Surrogate-model predictions

monoclinic gallium(III) oxide, Li interstitial paired with a Sn atom occupying a Ga lattice site by ML-predicted DFT-HSE06 -> Eb (Fermi level at the conduction band minimum, positive means attraction) -0.27 eV
baddeleyite-type hafnia, Cr interstitial paired with a S atom occupying an O lattice site by ML-DFT-HSE06 -> Eb (S(O)^{4+} + Cr(i)^{3+} → (S(O)-Cr(i))^{7+}, positive means attraction) -1.94 eV
anatase titania, Li atom occupying a Ti lattice site paired with an Ag atom occupying a Ti lattice site by ML-DFT-HSE06 -> Eb (Ag(Ti)^{0} + Li(Ti)^{0} → (Ag(Ti)-Li(Ti))^{0}, positive means attraction) 1.02 eV
4H-SiC in P63mc, interstitial Li next to interstitial N by ML-predicted DFT-HSE06 -> Eb (neutral pair from neutral constituents, positive means attraction) 3.03 eV